Estimated by a model fitted to DFT

crystal  system  theory  binding energy (positive if they attract) (between neutral defects) [eV]
m-HfO2  Cu at a site normally held by Hf in the first coordination shell of In on the Hf sublattice  ML-predicted HSE06  0.98